# A fitted model's guesses for possibly hypothetical materials (not calculations)

When non-crystalline P-Sb (46 at.% Sb, balance P) is calculated with ML-r2SCAN+rVV10 (remark: a learned potential made the glass), the Young's modulus of elasticity is 34 GPa.
We ran ML-DFT (r2SCAN) on Au6 Mg1 Zn5 (Cmmm) and found that its compression modulus is 127 GPa.
When K1 Sb1 Zr1 (P4/nmm) is calculated with ML-DFT (r2SCAN), the E$_{f}$ is -0.6 eV atom⁻¹.
When the (100) B2 Cr1 Mo1 surface (I4$_{1}$md) is calculated with an ML model of the study of adsorption in HSE06+D4 (starting from r2SCAN's structures), the O adsorption energy (HSE06+D4) is -1.7 eV.